Estimates, from a fitted model

ML-estimated thermal conductivity [W/(m K)]
K3H6C2AsO8 0.8
Zn0.61Be0.39Se 5.9
Cd0.86Sr0.14F2 [Fm-3m] 1.8
Re3S4Br 2.2
Cs3N 0.77
SiSnTe3 1.3
TiSbRh 14
Pt3Hf3Sb4 [I-43d] 2.5
Cd2Si 7.4
Pd12Ca2P7 11
Al2Ca5O6 4.7
SnNa3Ge7 2.3
CrGe2 3.9
Sr2SiSe4 0.9
AlEr3S6 1.7
GaNa3Se3 1.2
SnMgK 1.7
CuCr0.55Sn1.45S4 1.1
Zn5MgRb2GeAs6 1.2
HgCo4S2 1.6
KMo2O8Y 3.1
Te1.8MoAs0.2 4.7
RuY3O7 [Fm-3m] 2.4
AgLaSeO 1.8